Estimates, from a fitted model

Columns: ML-estimated highest phonon frequency ω_max [cm⁻¹]; ML-estimated incompressibility [GPa]; ML-estimated formation enthalpy [eV/atom]; ML-estimated temperature of fusion [K]; ML-estimated total thermal conductivity [W/(m K)]
Bi0.83Sb1.17Te3: 153, 38.7, -0.13, 863, 1.20
YB: 681, 91, -0.55, 1971, 30.0
CaGd2NiO5: 747, 141, -3.07, 2278, 2.48
Se0.95B0.05: 584, 14.0, 0.01, 466, 1.04
La1.14Y0.06Pb2.7VO7.35: 854, 57, -2.28, 1321, 1.14
NaReN2O9: 1545, 17.5, -0.86, 514, 1.44
LuAu4Co3O12: 694, 141, -1.08, 1301, 3.84
Cs5Eu2ScCl12: 271, 18.2, -2.50, 1004, 0.72
Nb4SiS8: 492, 86, -1.18, 1694, 2.26
In2FeO4: 646, 164, -1.79, 1983, 7.4
HoNi3N: 525, 172, -0.68, 1581, 14.1
YBrO [P4/nmm]: 529, 44.3, -3.31, 1635, 3.87
Te0.2P0.8O2: 1274, 30.3, -2.07, 799, 2.67
KBa7Sn3O12F3: 693, 85, -2.87, 1835, 1.44
MgB6: 1062, 168, -0.18, 2121, 22.2
Sr(GaH4)2: 1982, 15.8, -0.17, 468, 2.79
CoBr: 248, 23.3, -0.48, 899, 3.02
Rb3Sb0.9B0.1O8: 936, 30.1, -1.21, 872, 0.96
YTa0.9Re0.1O4 [C2/c]: 826, 173, -3.47, 2181, 3.21
RbGd2AgMoO7: 808, 98, -2.60, 1547, 1.15
K0.94Rb0.06Cl: 157, 17.9, -2.27, 986, 3.89
Ge0.19Sn0.81S: 312, 34.4, -0.49, 948, 0.86
Ti11ZnSe6: 337, 116, -0.94, 1857, 2.53
Cs6La3CrCl18: 298, 17.3, -2.39, 1070, 0.56